Estimated by a model fitted to DFT

Q: What does surrogate HSE06 give for zirconium substituting for gallium beside a Cu_Ga substitution in wurtzite GaN (remark: shallow levels aren't counted)?
A: The location of ε(+1/0) above the valence band edge is 0.25 eV.

Q: What does ML-estimated HSE06 give for Li occupying one La site directly beside C substituting for La in A-La2O3 (remark: shallow levels aren't counted)?
A: The +3/+2 level, VBM-referenced is 0.52 eV.

Task: estimate the ML-predicted HSE06 result for the Fe interstitial adjacent to Zr at a site normally held by Ga in β-Ga2O3 (remark: shallow levels aren't counted).
Answer: +3/+2 level relative to the VBM 1.72 eV

Task: estimate the ML-predicted HSE06 result for a C atom occupying an O site next to O in place of one Al atom in α-Al2O3 (remark: shallow levels aren't counted).
Answer: +5/+4 thermodynamic level (from VBM) 1.1 eV

Task: estimate the ML-predicted HSE06 result for the 1NN complex of C at an interstitial site with Mn occupying one Si site in HfSiO4 [I41/amd] (remark: shallow levels aren't counted).
Answer: -2/-3 ionization level above the VBM 5.56 eV

Task: estimate the surrogate HSE06 result for S on O's site next to interstitial F in low quartz (SiO2) (remark: shallow levels aren't counted).
Answer: position of the +2/+1 level above the VBM 0.43 eV

Q: What does ML-HSE06 give for the Ga_C-Si_C pair in 4H-SiC (remark: shallow levels aren't counted)?
A: The (0/-1) level measured from the valence band maximum is 1.66 eV.

Task: estimate the ML-HSE06 result for substitutional Li on the Hf sublattice paired with an extra, interstitial Na atom in HfZrO4 [Pc] (an ordered alloy) (remark: shallow levels aren't counted).
Answer: ε(0/-2) referenced to the valence band edge 1.39 eV

Task: estimate the surrogate HSE06 result for the Cu_Ga-F_Sb pair in cubic GaSb (remark: shallow levels aren't counted).
Answer: thermodynamic 0/-2 level above the valence band 0.71 eV

Q: What does estimated HSE06 give for Se on O's site next to interstitial Na in orthorhombic Si2N2O (remark: shallow levels aren't counted)?
A: The transition level for +1/-1 relative to the VBM is 4.92 eV.

Task: estimate the ML-predicted HSE06 result for the Al_Zr-Si_O complex in monoclinic ZrO2 (remark: shallow levels aren't counted).
Answer: -2/-3 thermodynamic level (from VBM) 3.76 eV

Q: What does ML-HSE06 give for an extra, interstitial Mn atom beside a Sc_Ti substitution in anatase TiO2 (remark: shallow levels aren't counted)?
A: The ε(+4/+3) − E_V is 1.31 eV.

Q: What does surrogate HSE give for a defect pair of Sn on a lattice site and a vanadium interstitial in diamond cubic silicon (remark: shallow levels aren't counted)?
A: The (0/+1) defect level above the top of the valence band is 1.02 eV.

Task: estimate the estimated HSE06 result for Nb on Hf's site next to a vacancy of O in polar orthorhombic HfO2 (remark: shallow levels aren't counted).
Answer: ε(-1/-2) − E_V 5.11 eV

Q: What does ML-predicted HSE06 give for a nearest-neighbor pair of a Co atom at an interstitial site and Zr on the Al site in wurtzite AlN (remark: shallow levels aren't counted)?
A: The (+3/+2) level measured from the valence band maximum is 0.97 eV.

Task: estimate the ML-HSE06 result for N on O's site next to interstitial K in rutile GeO2 (remark: shallow levels aren't counted).
Answer: thermodynamic charge transition level (+1/0) from the valence band 1.66 eV

Task: estimate the estimated HSE06 result for the Al_Ca-V_F pair in fluorite CaF2 (remark: shallow levels aren't counted).
Answer: location of ε(-1/-2) above the valence band edge 9.21 eV

Task: estimate the ML-HSE06 result for Ag on the In site paired with a H_i interstitial in InGaZnO4 [P2/m] (an ordered alloy) (remark: shallow levels aren't counted).
Answer: +1/0 charge-state transition energy above the VBM 0.32 eV

Task: estimate the ML-predicted HSE06 result for chlorine at an oxygen site paired with a carbon interstitial in MgO [Fm-3m] (remark: shallow levels aren't counted).
Answer: transition level for 0/-1 relative to the VBM 4.72 eV

Task: estimate the ML-estimated HSE06 result for Fe on the Si sublattice and a single Na interstitial on neighbouring sites in β-Si3N4 (remark: shallow levels aren't counted).
Answer: transition level above valence band (+1/0) 0.5 eV

Task: estimate the estimated HSE06 result for a complex of substitutional As on the Sn sublattice and Ca on the Sn site in rutile SnO2 (remark: shallow levels aren't counted).
Answer: thermodynamic charge transition level (+1/0) from the valence band 0.57 eV

Q: What does ML-estimated HSE06 give for interstitial Cu directly beside Al substituting for B in h-BN [P63/mmc] (remark: shallow levels aren't counted)?
A: The +1/0 ionization level above the VBM is 3.3 eV.

Q: What does ML-HSE06 give for an extra Mn atom between lattice sites and one Cd atom in place of a host B atom side by side in cubic BAs [F-43m] (remark: shallow levels aren't counted)?
A: The transition level above valence band (0/-1) is 1.81 eV.

Q: What does estimated HSE06 give for magnesium at a tungsten site next to niobium in place of one tungsten atom in 2H-WSe2 [P63/mmc] (remark: shallow levels aren't counted)?
A: The (-2/-3) level measured from the valence band maximum is 1.26 eV.